Estimated by a model fitted to DFT

At the surrogate HSE06 level, the nearest-neighbour configuration of Cd on the C sublattice and Ga at a site normally held by Si in 3C-SiC (remark: shallow levels aren't counted) shows a ε(+2/+1) − E_V of 0.05 eV. According to ML-r2SCAN, Cu on interstitial sites with charge 0 in Ge (diamond-cubic) has a long-range migration barrier of 0.13 eV. According to surrogate HSE06, F on the As sublattice and Li at an interstitial site on neighbouring sites in In0.5Ga0.5As, with In and Ga in alternate (001) planes (the real alloy is mostly random) (remark: shallow levels aren't counted) has a transition level above valence band (+3/+1) of 0.09 eV. At the ML-predicted r2SCAN level, the Ta interstitial carrying total charge +1 in GaP [F-43m] (zinc-blende) shows a long-range migration barrier of 1.47 eV. At the estimated HSE06 level, a nearest-neighbor pair of W on the Mo site and substitutional Ti on the Mo sublattice in 2H-MoS2 [P63/mmc] (remark: shallow levels aren't counted) shows a thermodynamic charge transition level (0/-1) from the valence band of 0.15 eV. According to estimated HSE06, Hf on Si's site next to La on Si's site in β-Si3N4 has a binding energy (positive if they attract) (Hf_Si(0) + La_Si(-1) → Hf_Si–La_Si(-1)) of 0.2 eV. At the ML-predicted HSE06 level, a nearest-neighbor pair of Mo replacing a Hf atom and a Lu_Hf substitution in monoclinic HfO2 (remark: shallow levels aren't counted) shows a -1/-2 level, VBM-referenced of 4.83 eV. At the ML-HSE06 level, the first-neighbour pair formed by Sn on the Ca sublattice and one Si atom in place of a host F atom in fluorite CaF2 (remark: shallow levels aren't counted) shows an energy of the -2/-4 transition above the valence band top of 9.08 eV. According to surrogate HSE06, a single Sc atom replacing Zr as a nearest neighbour of the N interstitial in monoclinic ZrO2 [P21/c] (remark: shallow levels aren't counted) has a +2/+1 ionization level above the VBM of 1.39 eV. According to ML-HSE06, interstitial Cr and Mg on the Al sublattice on neighbouring sites in α-Al2O3 (remark: shallow levels aren't counted) has a thermodynamic +3/+2 level above the valence band of 0 eV. According to estimated HSE06, As on the N sublattice paired with the Cl-on-N substitution at nearest-neighbour distance in wurtzite AlN [P63mc] has an energy released by the reaction As_N(0) + Cl_N(0) → As_N–Cl_N(0) of 0.3 eV. According to estimated HSE06, Li on Si's site next to P on Si's site in diamond cubic Si [Fd-3m] has a binding energy (positive if they attract) (Li_Si(0) + P_Si(+1) → Li_Si–P_Si(+1)) of 0.88 eV. At the ML-predicted HSE06 level, a vacancy of Si next to interstitial N in quartz (SiO2) [P3221] shows a binding energy of the pair in charge state -3 of 2.37 eV.